A fitted model's guesses for possibly hypothetical materials (not simulated directly)

YMg8Pt4 (space group #139)
functional: ML-DFT-r2SCAN
predicted band gap: 0.00 eV

crystalline VN/a-HfSiO4, interfacial oxygen 2 nm⁻²
functional: ML-DFT-r2SCAN
remark: a learned potential made the glass; this method failed a lab check
effective work function: 5.06 eV

Ta2In3Fe3S6 (space group #131)
functional: ML-DFT-HSE06
predicted band gap: 0.00 eV

Pr2Rh3Al (01-12) (space group #166)
functional: ML-DFT-r2SCAN
adsorption energy of F by r2SCAN: -2.41 eV

Mg2Pt3O8 (0001) (space group #166), from the bulk band edges
functional: ML-DFT-HSE06
ionization potential: 6.13 eV

Nb4As3 (space group Pm)
functional: ML-DFT-r2SCAN
resistivity at 300 K: 105 μΩ cm

K5Re(CN)6 (1 1 -1) (space group #12)
functional: ML-r²SCAN+rVV10
ionization potential: 4.40 eV

diamond(110) covered by PtSi
functional: ML-DFT-r2SCAN
interface energy: 3.90 J/m²